Estimates for ideal, clean interfaces

- P6/mmm TiB2 (10-12)/F-43m LuNiSb (100): ML-estimated r²SCAN+rVV10 (remark: this method failed a lab check: work of separation) work of separation 3.08 J/m²